Surrogate-model predictions

{"formula": "TiAl (001) (P4/mmm) deposited on CoF₂ (101) (P4₂/mnm)", "xc": "estimated r2SCAN+rVV10", "remark": "this method failed a lab check: work of separation", "work of interfacial separation [J m⁻²]": 3.29}
{"formula": "ScAl₃ (110) (Pm-3m) deposited on RuSe₂ (100) (Pa-3)", "xc": "estimated r2SCAN+rVV10", "remark": "this method failed a lab check: work of separation", "work of interfacial separation [J m⁻²]": 1.95}
{"formula": "Nb (111) (Im-3m) deposited on Ta₂AlC (0001) (P6₃/mmc)", "xc": "estimated r2SCAN+rVV10", "work of interfacial separation [J m⁻²]": 4.59}
{"formula": "PtCoO₂ (01-12) (R-3m) deposited on Na (100) (Im-3m)", "xc": "estimated r2SCAN+rVV10", "work of interfacial separation [J m⁻²]": 1.38}
{"formula": "SiO₂ (100) (P4₃2₁2) deposited on PbSe (111) (Fm-3m)", "xc": "estimated r2SCAN+rVV10", "work of interfacial separation [J m⁻²]": 1.47}
{"formula": "Au (111) (Fm-3m) deposited on Ti (0001) (P6₃/mmc)", "xc": "estimated r2SCAN+rVV10", "work of interfacial separation [J m⁻²]": 4.54}
{"formula": "BaTiO₃ (100) (Amm2) deposited on InGaSb₂ (001) (P-4m2) [zincblende (100)]", "xc": "estimated r2SCAN+rVV10", "work of interfacial separation [J m⁻²]": 0.77}
{"formula": "Cmcm TaB(010) on I4/mcm W5Si3(101)", "xc": "estimated r2SCAN+rVV10", "work of interfacial separation [J m⁻²]": 5.89}
{"formula": "Zr₂InN (0001) (P6₃/mmc) deposited on TiRe (100) (Pm-3m)", "xc": "estimated r2SCAN+rVV10", "work of interfacial separation [J m⁻²]": 4.92}
{"formula": "MnPt (110) (P4/mmm) deposited on LiPd (10-11) (P-6m2)", "xc": "estimated r2SCAN+rVV10", "work of interfacial separation [J m⁻²]": 3.03}
{"formula": "Re (0001) (P6₃/mmc) deposited on V₅Si₃ (110) (I4/mcm)", "xc": "estimated r2SCAN+rVV10", "work of interfacial separation [J m⁻²]": 5.43}
{"formula": "WSi₂ (110) (I4/mmm) deposited on BaTiO₃ (110) (P4mm)", "xc": "estimated r2SCAN+rVV10", "remark": "this method failed a lab check: work of separation", "work of interfacial separation [J m⁻²]": 1.9}